Machine-learning estimates, not calculations

ML-hybrid DFT (HSE06) gives the Zn_{C}–Be_{Si} pair in 4H-silicon carbide (remark: shallow levels aren't counted) an ε(1−/2−) − E_v of 1.95 eV.
ML-predicted hybrid DFT (HSE06) predicts that the Fe_{i}–Ba_{Hf} pair in baddeleyite-type hafnium oxide (remark: shallow levels aren't counted) has an ε(1−/2−) − E_v of 4.12 eV.
ML-DFT (r2SCAN) gives vacancy-mediated cadmium diffusion on the aluminum sublattice in wurtzite aluminum nitride (space group P63mc) (4- charge state) a migration barrier of 2.42 eV.
surrogate hybrid DFT (HSE06) gives the Li_{i}–Cl_{O} pair in alpha-alumina (space group R-3c) a complex binding energy (positive means attraction) for neutral defects of 2.13 eV.
ML-predicted hybrid DFT (HSE06) predicts that In on Zr's site next to Na on Zr's site in monoclinic ZrO2 (space group P21/c) has a complex binding energy (positive means attraction) for In_{Zr}^1- + Na_{Zr}^1- -> (In_{Zr}-Na_{Zr})^2- of 0.31 eV.
surrogate hybrid DFT (HSE06) gives the Li_{i}–H_{i} pair in β-gallium oxide a complex binding energy (positive means attraction) for neutral defects of 0.03 eV.